Crystal, Space group, Method, Remark, Result
amorphous H62Hf38 (ρ = 2.391 g/cm³), -, ML-r²SCAN+rVV10, a learned potential made the glass, formation energy -0.60 eV per atom
ZnO(11-20) with a Li2CeN2(0001) overlayer, -, ML-r²SCAN+rVV10, this method failed a lab check, separation work 1.76 J/m²
ScZr3Al2, Pnma, ML-r²SCAN, -, predicted band gap 0.00 eV
YPt2 on 3C-SiC(001), -, ML-r²SCAN, -, interfacial energy γ 1.11 J/m²